Machine-learning estimates (not calculations):

ML-r²SCAN gives YBO2Te (Cmc21) an estimated bandgap energy of 1.9 eV. ML-r2SCAN+rVV10 gives ThBC (#91) an estimated bandgap energy of 0.0 eV. ML-r2SCAN+rVV10 gives AlCdGeAs₃ (#17) an estimated bandgap energy of 0.6 eV. ML-r²SCAN predicts that CrTiC (#189) has an estimated bandgap energy of 0.0 eV. ML-r2SCAN+rVV10 predicts that OsAl₈Ca₃O₁₆ (#1) has an estimated bandgap energy of 2.1 eV. ML-r²SCAN predicts that Co₉Re₂V (#160) has an estimated bandgap energy of 0.0 eV. ML-r²SCAN predicts that BeCdO₂ (#92) has an estimated bandgap energy of 1.9 eV. ML-r2SCAN+U predicts that Sr3Cd3MoO8 (Pc) has an estimated bandgap energy of 0.9 eV.